Calculated results with some random noise added

{"compound": "Al2O3", "system": "mobile interstitial S [-2], θ-phase", "method": "approximate HSE06", "long-range migration barrier (along [0 1 0]) [eV]": 2.35}